According to ML-r²SCAN, ScMgSe₂ [No. 129] has an unscreened Drude plasma energy of 3.31 eV.